Machine-learning estimates, not calculations

compound; space group; case; method; result
C; Fd-3m; P at a C site paired with Se on the C site; ML-estimated HSE06; binding energy (positive if they attract) (Fermi level at the valence band's top) -3.41 eV
hafnon, HfSiO4; -; nearest-neighbour configuration of a single Sc atom replacing Hf and one Si atom in place of a host Hf atom; ML-HSE06; binding energy (attraction positive) for Sc_Hf(-1) + Si_Hf(-2) → Sc_Hf–Si_Hf(-3) -0.45 eV
4H-SiC; -; Al on Si's site next to Cl on C's site; estimated HSE06; binding energy of the pair in charge state +1 1.66 eV
α-quartz SiO2; -; Fe_i interstitial next to an extra, interstitial potassium atom; ML-estimated HSE06; binding energy at E_F = the conduction band's bottom 0.73 eV
hexagonal La2O3; P-3m1; Mn_i-O_i pair; ML-predicted HSE06; binding energy of the complex formed via Mn_i(+2) + O_i(0) → Mn_i–O_i(+2) 0.85 eV
cubic GaAs; -; single Zn atom replacing Ga next to Fe at an interstitial site; estimated HSE06; binding energy, neutral complex from neutral partners 1.25 eV
Si2N2O; Cmc21; Na_Si-V_O complex; ML-HSE06; binding energy (positive if they attract) (Na_Si(-2) + v_O(0) → Na_Si–v_O(-2)) 2.75 eV
wurtzite GaN; -; interstitial Ga with a single Ga interstitial as its nearest neighbour; ML-HSE06; energy gain upon Ga_i(+2) + Ga_i(+2) → Ga_i–Ga_i(+4) -1.01 eV